Approximate values from a learned model for known or invented materials (not simulated directly)

## Ni3PtSn4 [Pm]
ML-r2SCAN meta-GGA results
Fermi-surface rms average of vF: 6.9 ×10⁵ m/s

## (11-21) Al3Ca3O14Si2V surface [P321], from the bulk band edges
ML-r2SCAN meta-GGA results
E_vac − E_CBM: 4.4 eV